Estimates, from a fitted model

Each compound, then its ML-estimated energy gap [eV]
BaZrS0.69Se2.31 1.4
Mn0.95Zn0.05Cr2Se4 1.2
Cd0.8NiHg0.2C4O4 3.5
Ga1.99Sb0.01O3 4.9
Ca0.75Sr0.25Sb 0.48
Zr0.9Ti0.1S3 1.8
NiSe0.02S0.98 0.26
PdAl2Br8 2.4
P2Se4.85S0.15 2.2
AgPPdS4 1.9
B6Ni4O13 4.2
CsPbI2.48Br0.52 1.9
SiCd 0.70
K0.05Ag1.95P2PdO7 2.5
Br3Ho6La3MoO15 3.1
Rh2Li3Cs3F12 3.2
BaZrS0.44Se2.56 (space group Pnma, No. 62) 1.3
CrSc4SbS9 1.2
Cu0.15Zn1.85Mo3O8 1.5
Hf0.1Mo0.9S2 1.8
Ga0.16C1.84H5Cl 5.6
Cs2Si3HgSe8 2.4
Zn3Cs2GeAs4 0.9
AgBeAsS3 2.2
AlSiAgSe4 (space group I-4, No. 82) 2.9
EuHgGeSe3.98S0.02 2.0
K0.6Cl0.4B5PbO9 4.0
Ba7.97Mn0.03Cd2IrO14 1.0
Tl4MgTe3 0.69
Ni2Mn3O8 1.5
MoTiNa2O6 2.9
IOTi 1.7